Read every value below as a machine-learned estimate of what the stated method would give, not as a calculation or measurement. Some random noise has been added.

What does surrogate HSE06 give for the pairwise binding energy of a complex of an interstitial N atom and Zr on the Ga sublattice at nearest-neighbour separation in β-Ga2O3 (remark: all defects neutral)? 2.76 eV.
In this work, the impurity-modified work of separation for the interface between Ti(0001) and SnO2(110) (rutile structure) containing 2/3 ML of H (remark: this method failed a lab check: a work of adhesion's change between two substrates) at the surrogate r2SCAN+rVV10 level is about 5.28 J/m².
Estimated defect binding energy (pair and separate parts all uncharged, positive means bound) for Ga substituting for Ge directly beside substitutional Ga on the Ge site in SiGe, ordered as zinc blende (the real alloy is random) (surrogate HSE06): 0.4 eV.
Turning to the complex formed when the Ru interstitial joins a vacancy whose nearest neighbours include four Be in Si (Fd-3m), the surrogate HSE06 trapping energy (energy released when the neutral cluster binds one more neutral interstitial) amounts to 2.7 eV.
Surrogate HSE06 | a single Fe atom replacing Ga and the Sb_N substitutional defect on neighbouring sites in GaN (P63mc) | pair binding energy (energy of the isolated neutral defects minus that of the neutral pair) | 1.9 eV
Surrogate HSE06 puts the total binding energy (neutral cluster relative to all its separate neutral parts, positive if bound) for a cluster of three Sn and one Te substituted next to a vacancy in Si at 5.2 eV.
For the Ta2Ni/Si(111) interface with Ge on a host lattice site (remark: an idealized interface), the segregation energy (negative when the best interface site is more stable than a site inside the semiconductor) expected from surrogate r2SCAN is about 0.1 eV.
Surrogate HSE06 predicts the binding energy (energy released when two neutral defects form a neutral pair) for the nearest-neighbour pair of substitutional Fe on the C site and an interstitial W atom in diamond to be 5.0 eV.
Based on surrogate HSE06, the trapping energy (energy released when the neutral cluster binds one more neutral interstitial) for silicon containing Ni at an interstitial site attached to the vacancy-centred Sn4V cluster is estimated at 1.7 eV.
For V3Ir (relaxed from COD 1523683) on Si(001) with an interstitial Sc atom at the interface (remark: an idealized interface), the surrogate r2SCAN energy of segregation (dopant at the optimal interface site minus dopant in the semiconductor) is -2.97 eV.
